Cs1 N4 Rb1 Ta1 V1 (I-4, No. 82), (110) facet, from the bulk band edges | ML-r2SCAN+rVV10 | ionization potential (IP) 3.42 eV
ScNi2Ga/ZnSe (001) | ML-DFT-r2SCAN | interface energy per unit area -0.38 J m-2
Hg1 Rh2 Se4 (Fd-3m, No. 227), La atom occupying a Hg lattice site (LaHg), under the most favorable growth conditions for the defect | ML-r2SCAN with HSE06 band edges (remark: further charges may be stable) | formation energy with the Fermi level at midgap 1.78 eV
amorphous Zr38Ni19Cu33Mg10 | ML-DFT-r2SCAN (remark: a learned potential made the glass; the modulus is about 15% above a fully relaxed glass's) | Young's modulus E 81 GPa
Ge4 O12 Si3 Ti1 (P2/c, No. 13), (121) facet, from the bulk band edges | ML-DFT-r2SCAN | ionization potential (IP) 6.60 eV
Na2Li3AgCl6 (Imma) | ML-r2SCAN+rVV10 | average electron effective mass 0.49 mₑ
Au1 Ca12 S4 Te9 (P21/c, No. 14), As atom occupying a S lattice site (AsS) | ML-r2SCAN with HSE06 band edges (remark: further charges may be stable) | (0/-) level relative to the valence band maximum 0.31 eV
Se4 Te2 W3 (P3m1, No. 156), vacancy on the W sublattice (VW), under the most favorable growth conditions for the defect | ML-r2SCAN+rVV10 with HSE06 band edges (remark: further charges may be stable) | formation energy with the Fermi level at midgap 2.79 eV